* hexagonal LaSb7O19 (P-6c2, #188), Sb_La defect: ML-r2SCAN with HSE06 band edges (remark: further charges may be stable) transition level above valence band (+1/0) 0.96 eV
* rhombohedral Cd2FeSbO6 (R3, #146), Er_Cd defect: ML-DD-RSH-CAM (remark: further charges may be stable; 4f levels left out) transition level above valence band (+1/0) 3.89 eV
* hexagonal cadmium telluride (CdTe) (P6_3mc, #186), Cd_i defect: ML-r2SCAN with HSE06 band edges (remark: further charges may be stable) transition level above valence band (+1/0) 1.26 eV
* monoclinic barium zirconium sulfide (BaZrS3) (C2/m, #12), V_S defect: ML-HSE06 (remark: further charges may be stable) transition level above valence band (+1/0) 1.57 eV
* orthorhombic zirconium tungstate phosphate, Co_Zr defect: ML-r2SCAN with HSE06 band edges (remark: further charges may be stable) transition level above valence band (+1/0) 0.83 eV
* orthorhombic Te2ZnS3 (Cmc2_1, #36), S_Zn defect: ML-HSE06 (remark: further charges may be stable) transition level above valence band (+1/0) 0.33 eV
* monoclinic Sr2Cu2ThSe5 (C2/m, #12), Mn_Th defect: ML-r2SCAN+rVV10 with HSE06 band edges (remark: further charges may be stable) transition level above valence band (+1/0) 0.11 eV
* Cu2ZnSnSeS3 (P1), Ni on Cu's site: ML-HSE06 (remark: further charges may be stable) transition level above valence band (+1/0) 0.60 eV
* tetragonal KNaLaNbO5 (P4/nmm, #129), Ba_La defect: ML-r2SCAN with HSE06 band edges (remark: further charges may be stable) transition level above valence band (+1/0) 0.76 eV
* monoclinic CdAsS (P2_1/c, #14), V_Cd defect: ML-r2SCAN with HSE06 band edges (remark: further charges may be stable) transition level above valence band (+1/0) 0.08 eV
* monoclinic lithium nitridoborate, C_N defect: ML-HSE06 (remark: further charges may be stable) transition level above valence band (+1/0) 0.63 eV
* Cu2HfTe2Se (C2/m), Nb on Hf's site: ML-DD-RSH-CAM (remark: further charges may be stable) transition level above valence band (+1/0) 0.11 eV